# Properties predicted by machine learning for real and hypothetical materials (not first-principles results)

ML-GGA-PBEsol run on Y6CO2 [P-31m], (11-21) face finished: E_vac − EF = 3.06 eV